Predictions of a model fitted to DFT

When the (100) surface of Co2ZrSc (space group Fm-3m) is calculated with an ML model of the study of adsorption in HSE06 (starting from r2SCAN's structures), the energy of adsorption of H2O from the Heyd–Scuseria–Ernzerhof (HSE06) functional is -0.87 eV.